Y2Mg3Cu9 in C222, No. 21 by ML-r²SCAN -> interband contribution to ε_2 at 0.5 eV 108
HfZrTi3Se2 in C2/m, No. 12 by ML-r²SCAN -> interband contribution to ε_2 at 0.5 eV 55
Sr3Mg2Al6In2Ga5 in Fm-3m, No. 225 by ML-r²SCAN -> interband contribution to ε_2 at 0.5 eV 77
YPd3Zn8 in Pbam, No. 55 by ML-r²SCAN -> interband contribution to ε_2 at 0.5 eV 122